Estimates from a network trained on simulations (not calculations)

ML-r2SCAN run on ZrO₂-Nb₂O₅-HfO₂-Sc₂O₃ glass (molar ratio 55.6:19.1:21:4.3) (remark: a learned potential made the glass) finished: static dielectric constant ε_0 = 22.6
ML-r2SCAN run on Si₀.₄₃Mg₀.₂₈Y₀.₁₇W₀.₁₂O₁.₃₂N₀.₂₉ glass (remark: a learned potential made the glass) finished: static dielectric constant ε_0 = 10.2
ML-r2SCAN run on SiO₂-TiO₂ glass (molar ratio 86:14) (remark: a learned potential made the glass) finished: static dielectric constant ε_0 = 4.53
ML-r2SCAN run on GeO₂-Nb₂O₅ glass (molar ratio 69.3:30.7) (remark: a learned potential made the glass) finished: static dielectric constant ε_0 = 10.9
ML-r2SCAN run on TiO₂-ZrO₂ glass (molar ratio 68:32) (remark: a learned potential made the glass) finished: static dielectric constant ε_0 = 28.7
ML-r2SCAN run on Si₀.₉₆Ba₀.₀₄O₁.₄₅N₀.₃₄ glass (remark: a learned potential made the glass) finished: static dielectric constant ε_0 = 5.14
ML-r2SCAN run on amorphous P46Sr35Al19 oxide (remark: a learned potential made the glass) finished: static dielectric constant ε_0 = 7.7
ML-r2SCAN run on ZnO-Ga₂O₃-SnO₂ glass (molar ratio 43.1:19.8:37.1) (remark: a learned potential made the glass) finished: static dielectric constant ε_0 = 13.6
ML-r2SCAN run on As₃₆Te₃₃Ge₃₁ glass (remark: a learned potential made the glass) finished: static dielectric constant ε_0 = 22.5
ML-r2SCAN run on C₄₈P₂₇N₁₈H₇ glass (2.686 g/cm3) (remark: a learned potential made the glass) finished: static dielectric constant ε_0 = 11.1
ML-r2SCAN run on amorphous In70Zr23Al7 oxynitride with 72% N (remark: a learned potential made the glass) finished: static dielectric constant ε_0 = 21.1
ML-r2SCAN run on Te₄₂Ti₂₃As₁₈Se₁₇ glass (remark: a learned potential made the glass) finished: static dielectric constant ε_0 = 22.8